# A fitted model's guesses (not calculations)

Hf2Ta2GeRu5 [P4/mmm] was studied in ML-DFT (r2SCAN), where its predicted band gap E_g equals 0.00 eV.
Zr vacancy in RbTmZrSe4 [P-1] was studied in ML-r2SCAN+rVV10 with HSE06 band edges (remark: further charges may be stable; 4f levels left out), where its (0/-) acceptor level above the valence band equals 0.80 eV.
Within ML-r2SCAN with hybrid band edges, amorphous Al1O0.6N0.6 on Ge (remark: a learned potential made the glass; this method failed a lab check) is found to have a conduction-edge offset (barrier for electrons) of 2.00 eV.
Within ML-hybrid DFT (HSE06), amorphous S64Mg36 oxide (remark: a learned potential made the glass) is found to have a predicted bandgap energy with band tails included of 5.56 eV.
Ge (110) covered by TaSi2 was studied in ML-DFT (r2SCAN), where its γ_int equals 1.51 J m⁻².
Within ML-DFT (r2SCAN), crystalline Ti3IrN4 on amorphous Al2O3 with 4.5 O/nm² between them (remark: a learned potential made the glass) is found to have a work of adhesion W_ad for rigid separation of 3.74 J m⁻².
the In0.125Ga0.875As0.4375Sb0.5625/In0.125Al0.6875Ga0.1875Sb heterojunction on a (001) InAs substrate was studied in ML-HSE06 + SOC (remark: this method failed a lab check), where its conduction-band edge of In0.125Al0.6875Ga0.1875Sb above that of In0.125Ga0.875As0.4375Sb0.5625 equals 0.85 eV.
Within ML-r2SCAN with HSE06's shift, amorphous La70Si21Zr9 oxide (remark: a learned potential made the glass; this method failed a lab check) is found to have a predicted optical band gap (Tauc) of 5.39 eV.